Surrogate-model predictions

surrogate r²SCAN+rVV10 gives a cubic RhSi (110)/cubic Pd3Sn (110) junction an interface separation energy of 3.2 J/m².
surrogate r²SCAN+rVV10 predicts that an orthorhombic PbBr2 (001)/rhombohedral Bi2Se3 (0001) junction has an interface separation energy of 0.2 J/m².
surrogate r²SCAN+rVV10 gives a trigonal NiTe2 (0001)/tetragonal BaCu2O2 (112) junction (remark: this method failed a lab check: work of separation) an interface separation energy of 0.7 J/m².
surrogate r²SCAN+rVV10 predicts that a face-centered cubic Ag (111)/cubic LaRh2 (110) junction has an interface separation energy of 2.3 J/m².
surrogate r²SCAN+rVV10 gives a cubic RuAl (110)/tetragonal Bi2O2Te (103) junction (remark: this method failed a lab check: work of separation) an interface separation energy of 2 J/m².
surrogate r²SCAN+rVV10 gives P-3m1 Ti2O(01-11) on P-3m1 Cs2PtC2(11-20) (remark: this method failed a lab check: work of separation) an interface separation energy of 1.1 J/m².
surrogate r²SCAN+rVV10 gives a fcc Co (100)/monoclinic HfS3 (001) junction (remark: this method failed a lab check: work of separation) an interface separation energy of 2.3 J/m².
surrogate r²SCAN+rVV10 gives a cubic TiN (100)/NaCl-type HoS (100) junction an interface separation energy of 1.2 J/m².
surrogate r²SCAN+rVV10 gives Ti-terminated Ti2SC (0001) with a Ni (111) overlayer (remark: this method has passed no lab check, and failed one on pairs that react) a work of interfacial separation per unit area of 5.2 J/m².
surrogate r²SCAN+rVV10 gives P63/mmc Cd(10-11) on Fm-3m CaSe(100) (remark: this method failed a lab check: work of separation) an interface separation energy of 0.5 J/m².
surrogate r²SCAN+rVV10 gives a cubic Cu3Au (111)/trigonal BeF2 (10-10) junction (remark: this method failed a lab check: work of separation) an interface separation energy of 0.5 J/m².
surrogate r²SCAN+rVV10 predicts that a TaN (10-11) [P-6m2]/cubic RuAl (111) junction has an interface separation energy of 4.8 J/m².
surrogate r²SCAN+rVV10 gives Fd-3m NdMg2(111) on R-3m Ca2Pt3O8(0001) (remark: this method failed a lab check: work of separation) an interface separation energy of 2.9 J/m².
surrogate r²SCAN+rVV10 gives Ti-terminated Ti5Si3 (10−11) with an Ir (001) overlayer (remark: this method has passed no lab check, and failed one on pairs that react) a work of interfacial separation per unit area of 6 J/m².
surrogate r²SCAN+rVV10 gives a bcc Na (110)/cubic LiCl (100) junction (remark: this method failed a lab check: work of separation) an interface separation energy of 0.2 J/m².
surrogate r²SCAN+rVV10 gives a hexagonal Hf (10-11)/antiperovskite Ti3InN (100) junction an interface separation energy of 4.1 J/m².
surrogate r²SCAN+rVV10 predicts that Y(0001) on SiO2(0001) (quartz structure) (remark: this method failed a lab check: a work of adhesion's change between two substrates) has a work of interfacial separation per unit area of 0.4 J/m².
surrogate r²SCAN+rVV10 gives a tetragonal MnAl (001)/hexagonal Co (0001) junction an interface separation energy of 4.4 J/m².
surrogate r²SCAN+rVV10 predicts that P4/nmm TmOI(001) on Cmcm Gd3NbO7(010) has an interface separation energy of 0.4 J/m².
surrogate r²SCAN+rVV10 gives C2/m BaBiO3(001) on 6H SiC(0001)A an interface separation energy of 3.5 J/m².
surrogate r²SCAN+rVV10 gives a scheelite-type SrZnF4 (001)/pyrochlore La2Sn2O7 (100) junction an interface separation energy of 0.9 J/m².
surrogate r²SCAN+rVV10 predicts that a tetragonal Ti4O5 (100)/hexagonal InGaO3 (10-10) junction (remark: this method failed a lab check: work of separation) has an interface separation energy of 2.3 J/m².
surrogate r²SCAN+rVV10 predicts that R-3m RbLuSe2(10-11) on P21/c Ba3P14(010) has an interface separation energy of 0.4 J/m².
surrogate r²SCAN+rVV10 predicts that Pm-3m BaMoO3(111) on P63mc MoN(11-20) has an interface separation energy of 3.9 J/m².